junction between PbHfxSn1−xO3 (x = 0.25) and BaxSr1−xTiO3 (x = 0.5) (substrate: Ca0.5Pb0.5Zr0.5Ge0.5O3(001)) | an ML model of a dielectric-dependent hybrid+SOC (remark: this method failed a lab check) | barrier height for holes going from PbHf0.25Sn0.75O3 to Ba0.5Sr0.5TiO3 0.33 eV
orthorhombic Sn3Ca11Ba2As2O13 (No. 63) | ML-r2SCAN | CBM effective mass 0.60 m_e